The numbers that follow are not calculations or measurements: all are machine-learned estimates of what the specified method would give. Some random noise has been added.

The surrogate HSE06 number for the binding energy (neutral defects, positive if bound) of a complex of beryllium at the zinc position and an interstitial platinum atom in cubic zinc telluride is 0.5 eV.
Next is the H(O)-Na(i) associate in bixbyite indium sesquioxide, where surrogate HSE06 puts the binding energy (positive if they attract) (between neutral defects) at 0.7 eV.
Question: For the chromium–molybdenum complex (Cr_i–Mo_i) in cubic calcium fluoride, what is the binding energy (positive if they attract) (between neutral defects) in surrogate HSE06? Answer: 0.9 eV.
System: Ag in an interstitial position adjacent to B in an interstitial position in cubic CaF2; functional: surrogate HSE06; binding energy (positive if they attract) (between neutral defects): about 1.50 eV.
If surrogate HSE06 is used for the complex formed by the Ta interstitial and the Zn interstitial (Ta$_\text{i}$–Zn$_\text{i}$) in bixbyite indium oxide, the resulting E$_{bind}$ (neutral pair from neutral constituents, positive means attraction) is about -0.1 eV.
The surrogate HSE06 functional places the binding energy (positive if they attract) (between neutral defects) for the lithium-vacancy pair (LiIn–VIn) in zinc-blende InP (F-43m) at 0.4 eV.
Evaluating the binding energy (positive if they attract) (between neutral defects) for Li on Al's site next to interstitial Nb in wurtzite AlN (P63mc) with surrogate HSE06 gives 9.0 eV.
The surrogate HSE06 data give the E_bind (neutral pair from neutral constituents, > 0 is attractive) for a complex of palladium at an interstitial site and hydrogen replacing oxygen in MgO (Fm-3m) as about 6.5 eV.
When the As_Hf–Si_Hf pair in HfO2 (hafnium oxide) (Pca21) is treated with surrogate HSE06, the binding energy of the complex (positive if bound) for neutral pair from neutral constituents is 0.6 eV.
For the vacancy-Ru pair (V_S–Ru_Zn) in cubic ZnS, the surrogate HSE06 binding energy of the complex for neutral defects (positive means attraction) is 1.4 eV.
The surrogate HSE06 prediction for the binding energy of the complex (> 0 is attractive) for neutral pair from neutral constituents of the (Pd_i + F_Te) complex in ZnTe (F-43m) is about 0.5 eV.
